Machine-learned estimates follow: all values approximate what the named method would give, and none is a calculation or measurement. Some random noise has been added.

Based on ML-HSE06, the pair binding energy (neutral charge states, negative if unbound) for the H_Si substitutional defect next to W on the Ge sublattice in SiGe, ordered as zinc blende (the real alloy is random) is estimated at 1.6 eV.
The binding energy (separated minus paired, all defects neutral) that ML-HSE06 assigns to one Ge atom in place of a host Mg atom immediately neighbouring a single Cl atom replacing O in MgO (Fm-3m) is 0.35 eV.
Q: What is the ML-HSE06 pair binding energy for N on the Ge sublattice as a nearest neighbour of one Cl atom in an interstitial position in Ge (Fd-3m) (remark: all defects neutral)? A: 2.0 eV.
Q: What is the ML-r2SCAN relaxed separation work (lower of the values for leaving the impurity on the film or on the substrate) for a film of Ni(001) on Al2O3(11-20) (corundum structure) with F at a coverage of 1/4 ML at the interface (remark: not checked against measurements)? A: about 1.5 J/m2.
